Rough figures, taken from calculations and perturbed at random

At the approximate HSE06 level, a Ti-on-Hf substitution next to interstitial O in baddeleyite-type HfO₂ shows a pairing energy ((Ti_Hf–Oᵢ)²⁺ from Ti_Hf⁰ + Oᵢ²⁺, energy cost of separating the pair) of 0.79 eV.

At the approximate HSE06 level, C on O's site next to Cl on O's site in alpha-Al2O3 (R-3c) (remark: the host may rearrange around C_O–Cl_O(+3)) shows a pairing energy ((C_O–Cl_O)³⁺ from C_O²⁺ + Cl_O⁺, energy cost of separating the pair) of -0.76 eV.

According to approximate HSE06, a Si-on-N antisite next to a N-site vacancy in β-Si₃N₄ (P6₃/m) (remark: Si_N–v_N(-4) may not be converged; at or just beyond a band edge in HSE06) has an E(3-/4-) - E_VBM of 5.87 eV.

At the approximate HSE06 level, a Ge-on-Zr substitution next to a Sc-on-Zr substitution in monoclinic ZrO₂ (P2₁/c) shows an E(0/-) - E_VBM of 0.8 eV.